Estimated by a model fitted to DFT

Formula & Space group & System & Theory & Remark & Result \\
\hline
polar orthorhombic HfO2 & Pca21 & P on Hf's site next to W on Hf's site & surrogate HSE06 & - & fixed-charge binding energy for P_Hf(+1) + W_Hf(+1) → P_Hf–W_Hf(+2) 0.38 eV \\
2H-MoS2 & P63/mmc & Cl_S-C_i pair & estimated HSE06 & shallow levels aren't counted & (+1/0) level measured from the valence band maximum 0.67 eV \\
cubic Y2O3 & Ia-3 & nearest-neighbor pair of a Na atom at an interstitial site and Si in place of one Y atom & estimated HSE06 & shallow levels aren't counted & transition level above valence band (-1/-2) 5.29 eV \\
wurtzite AlN & P63mc & N atom at an interstitial site beside Ta in place of one Al atom & ML-estimated HSE06 & - & energy gain upon Ta_Al(+2) + N_i(+1) → Ta_Al–N_i(+3) -1.34 eV \\
crystalline InGaZnO4, with Ga and Zn ordered in rows & - & Mn on In's site next to Y on Zn's site & estimated HSE06 & - & binding energy (positive if they attract) (Fermi level at the valence band's top) -0.4 eV \\
zinc-blende ZnS & F-43m & substitutional Br on the S site with Co at an interstitial site as its nearest neighbour & surrogate HSE06 & - & fixed-charge binding energy (q = +3) -0.94 eV \\
HfZrO4 & Pc & substitutional barium on the hafnium sublattice paired with an In_Zr substitution, an ordered alloy & estimated HSE06 & shallow levels aren't counted & (0/-1) level measured from the valence band maximum 0.94 eV \\
SnO2 & P42/mnm & +3 state of Cu interstitial, rutile & ML-predicted r2SCAN & - & energy barrier for diffusion (excluding formation) 0.49 eV \\
tetragonal SrTiO3 & - & Ga atom occupying a Ti site paired with an O vacancy & surrogate HSE06 & - & charge-conserving binding energy for Ga_Ti(0) + v_O(+2) → Ga_Ti–v_O(+2) 0.33 eV \\
wurtzite GaN & P63mc & first-neighbour pair formed by the Ga monovacancy and a single Li interstitial & ML-predicted HSE06 & shallow levels aren't counted & energy of the +1/0 transition above the valence band top 0.67 eV \\
C & Fd-3m & interstitial Fe diffusion, diamond-cubic, charge +3 & ML-predicted HSE06 & - & energy barrier for diffusion (excluding formation) 2.31 eV \\
hexagonal BN & - & O on N's site next to interstitial Cu & estimated HSE06 & - & binding energy when E_F lies at the conduction band's bottom 1.63 eV \\
beta-Si3N4 & P63/m & Hf on Si's site next to Sr on Si's site & ML-estimated HSE06 & - & binding energy (positive if they attract) (between neutral defects) 0.68 eV \\
ZnSe & F-43m & Br migration by the interstitial mechanism, zinc-blende, charge -1 & ML-r2SCAN & - & migration barrier 0.87 eV \\
corundum (Al2O3) & - & P_O-H_i complex & ML-HSE06 & - & binding energy (positive if they attract) (between neutral defects) 4.78 eV \\
tetragonal SnO & - & substitutional Ag on the Sn sublattice paired with a Ta_Sn substitution & estimated HSE06 & - & pair binding energy (Ag_Sn(0) + Ta_Sn(+1) → Ag_Sn–Ta_Sn(+1)) 0.22 eV \\